Machine-learning estimates, not calculations

| Crystal | Method | Remark | Work of separation [J/m2] |
|---|---|---|---|
| I-42d CuGaSe2(110) on Amm2 BaTiO3(010) | surrogate r²SCAN+rVV10 | - | 1.1 |
| zirconium(0001)–rock salt-structured hafnium nitride (110) interface | surrogate r²SCAN+rVV10 | this method has passed no lab check, and failed one on pairs that react | 4.1 |
| niobium diselenide (0001) on rubidium hexachloroplatinate (100) | surrogate r²SCAN+rVV10 | this method failed a lab check: work of separation | 0.2 |
| P-6m2 WN(10-10) on P6/mmm NbAu2(10-10) | surrogate r²SCAN+rVV10 | - | 3.6 |
| barium tritelluride (001) on strontium titanate (100) | surrogate r²SCAN+rVV10 | - | 0.4 |
| antimony(01-15) on Ti5Te4(110) | surrogate r²SCAN+rVV10 | - | 0.5 |
| xenon difluoride (101) on barium peroxide (001) | surrogate r²SCAN+rVV10 | - | 0.4 |
| niobium digermanide (0001) on ScNi2(111) | surrogate r²SCAN+rVV10 | - | 4.3 |
| cubic niobium nitride (100) on Ca3VN3(100) | surrogate r²SCAN+rVV10 | this method failed a lab check: work of separation | 1.2 |
| P63/mcm Zr5Si3(0001) on Fm-3m K2O(111) | surrogate r²SCAN+rVV10 | this method failed a lab check: work of separation | 2 |
| La2TiO5(100) on potassium zinc fluoride (110) | surrogate r²SCAN+rVV10 | - | 1.6 |
| copper indium sulfide (110) on scandium fluoride (110) | surrogate r²SCAN+rVV10 | - | 0.9 |
| ruthenium(0001) on Cu6Sn5(100) | surrogate r²SCAN+rVV10 | - | 3.3 |
| P63/mmc CuScO2(11-22) on Pmc21 AlInN2(100) [wurtzite (11-20)] | surrogate r²SCAN+rVV10 | - | 2.5 |
| MgAu(111) on tin(110) | surrogate r²SCAN+rVV10 | - | 1.6 |
| triiron aluminide (110) on PdCoO2(01-12) | surrogate r²SCAN+rVV10 | - | 3.5 |
| tin(110) on copper germanide (100) | surrogate r²SCAN+rVV10 | - | 1.7 |
| TiTc(110) on potassium sulfide (110) | surrogate r²SCAN+rVV10 | this method failed a lab check: work of separation | 1 |
| antimony selenide (101) on zinc gallate (100) | surrogate r²SCAN+rVV10 | - | 0.9 |
| Fd-3m TiW(111) [bcc (111)] on Fm-3m Th(111) | surrogate r²SCAN+rVV10 | - | 3.5 |
| Hf5Te4(100) on cadmium cyanamide (11-20) | surrogate r²SCAN+rVV10 | this method failed a lab check: work of separation | 0.7 |
| P63/mmc Zr(0001) on R-3c AlF3(10-11) | surrogate r²SCAN+rVV10 | this method failed a lab check: work of separation | 1.8 |
| monoclinic molybdenum dioxide (10-1) on zinc metagermanate (0001) | surrogate r²SCAN+rVV10 | this method failed a lab check: work of separation | 0.6 |
| cubic copper(I) iodide (110) on Ag2BaSnS4(001) | surrogate r²SCAN+rVV10 | - | 0.3 |